Estimated by a model fitted to DFT

Within surrogate r²SCAN+rVV10, LaCu₂(0001)/Li₃N(11-20) (remark: this method failed a lab check: work of separation) is found to have a work of separation of 1.83 J/m².
Bi₂Ru₂O₇(100)/Pd(111) was studied in surrogate r²SCAN+rVV10, where its work of separation equals 1.75 J/m².
Within surrogate r²SCAN+rVV10, TaSb₂(10-1)/Hf(10-11) is found to have a work of separation of 2.55 J/m².
MgAg(110)/ThTe(111) was studied in surrogate r²SCAN+rVV10, where its work of separation equals 1.6 J/m².